Machine-learning estimates, not calculations

1. R-3 calcium stannate (0001)/Pnnm OsAs2(010): ML-r²SCAN+rVV10 W_sep 0.5 J/m2